# Output of a DFT surrogate for real and hypothetical materials

Within ML-DFT-r2SCAN, crystalline Ni₃W on top of a-SiO₂ (remark: a learned potential made the glass; this method failed a lab check) is found to have an EWF of 4.45 eV.